Surrogate-model predictions for known or invented materials (not simulated directly)

ML-r2SCAN+U predicts that Tl2Ni2TeO6 [C2/m] has an electron effective mass m* of 0.6 m₀.
ML-r2SCAN+rVV10 predicts that Fr3K(TeO3)2 [P-1] has an electron effective mass m* of 1.7 m₀.
ML-DFT-r2SCAN gives KTlMgF6 [P-31c] an electron effective mass m* of 1.0 m₀.
ML-r2SCAN+rVV10 gives Cs3TlCl6 [C2/c] an electron effective mass m* of 1.3 m₀.